# A fitted model's guesses

When Ra9Sr9Zn2Hg2Se18 (C2/c) is calculated with ML-r2SCAN+rVV10, the effective hole mass is 3.6 m₀.